# Approximate values from a learned model for real and hypothetical materials (not first-principles results)

## monoclinic NiBi₂O₄ [C2/c, #15], bismuth vacancy
ML-r2SCAN with HSE06 band edges results
remark: further charges may be stable
(0/1-) defect level above the top of the valence band: 0.96 eV

## tetragonal Sr₄La₂H₄S₉ [I4̄, #82], gadolinium on the strontium site
ML-r2SCAN with HSE06 band edges results
remark: further charges may be stable; 4f levels left out
(1+/0) defect level above the top of the valence band: 3.12 eV